- orthorhombic HfCrSnO$_{6}$ in Pna2$_{1}$: ML-r²SCAN (remark: without LO-TO splitting) highest zone-center phonon frequency 783 cm⁻¹
- triclinic RbVO$_{2}$(IO$_{3}$)$_{2}$ in P-1: ML-r²SCAN (remark: without LO-TO splitting) highest zone-center phonon frequency 942 cm⁻¹
- CdGa2O4 in Fd-3m: ML-r²SCAN (remark: without LO-TO splitting) highest zone-center phonon frequency 685 cm⁻¹
- trigonal CaSn$_{8}$ in P-3m1: ML-r²SCAN (remark: without LO-TO splitting) highest zone-center phonon frequency 183 cm⁻¹
- monoclinic Lu$_{8}$Am$_{3}$Zr$_{3}$O$_{19}$ in Cm: ML-r2SCANh (remark: without LO-TO splitting) highest zone-center phonon frequency 648 cm⁻¹
- trigonal MgCd$_{2}$ZnS$_{4}$ in P3: ML-r2SCAN+rVV10 (remark: without LO-TO splitting) highest zone-center phonon frequency 358 cm⁻¹
- Ag2MoS6Sm in Pnma, #62: ML-r2SCAN+rVV10 (remark: without LO-TO splitting) highest zone-center phonon frequency 449 cm⁻¹
- CuBe3AlO5 in P3m1: ML-r²SCAN (remark: without LO-TO splitting) highest zone-center phonon frequency 963 cm⁻¹
- cubic Y$_{8}$GeO$_{7}$ in Fm-3m: ML-r²SCAN (remark: without LO-TO splitting) highest zone-center phonon frequency 475 cm⁻¹
- orthorhombic cobalt metagermanate in Pbca: ML-r²SCAN (remark: without LO-TO splitting) highest zone-center phonon frequency 851 cm⁻¹
- monoclinic Mn$_{2}$VO$_{4}$ in Cm: ML-r2SCAN+U (remark: without LO-TO splitting) highest zone-center phonon frequency 634 cm⁻¹
- orthorhombic Mg$_{2}$Cd$_{3}$S$_{5}$ in Cmc2$_{1}$: ML-r²SCAN (remark: without LO-TO splitting) highest zone-center phonon frequency 356 cm⁻¹
- Zn3CoBi6PO12 in R3m: ML-r²SCAN (remark: without LO-TO splitting) highest zone-center phonon frequency 789 cm⁻¹
- trigonal AgCoScF$_{6}$ in P-31c: ML-r2SCAN+U (remark: without LO-TO splitting) highest zone-center phonon frequency 518 cm⁻¹
- CsNi2Cl5 in P21/m: ML-r2SCAN+rVV10 (remark: without LO-TO splitting) highest zone-center phonon frequency 326 cm⁻¹
- Li2Fe(PO4)2 in P-1: ML-r2SCAN+U (remark: without LO-TO splitting) highest zone-center phonon frequency 1139 cm⁻¹
- triclinic ScV$_{2}$In$_{2}$O$_{7}$ in P1: ML-r²SCAN (remark: without LO-TO splitting) highest zone-center phonon frequency 674 cm⁻¹
- trigonal SrPdTeO$_{6}$ in P312: ML-r²SCAN (remark: without LO-TO splitting) highest zone-center phonon frequency 669 cm⁻¹
- monoclinic Ba$_{2}$MnO$_{4}$ in P2$_{1}$/c: ML-r2SCAN+U (remark: without LO-TO splitting) highest zone-center phonon frequency 742 cm⁻¹
- hexagonal CsPbIO$_{6}$ in P6$_{3}$22: ML-r²SCAN (remark: without LO-TO splitting) highest zone-center phonon frequency 685 cm⁻¹
- orthorhombic Ca$_{6}$NbO$_{8}$ in Cmmm: ML-r²SCAN (remark: without LO-TO splitting) highest zone-center phonon frequency 589 cm⁻¹
- Bi2W2O9 in R-3c: ML-r²SCAN (remark: without LO-TO splitting) highest zone-center phonon frequency 922 cm⁻¹
- monoclinic MgZn$_{3}$Se$_{3}$S in P2$_{1}$/c: ML-r²SCAN (remark: without LO-TO splitting) highest zone-center phonon frequency 350 cm⁻¹
- orthorhombic HgTi$_{2}$O$_{5}$ in Cmcm: ML-HSE06 (remark: without LO-TO splitting) highest zone-center phonon frequency 859 cm⁻¹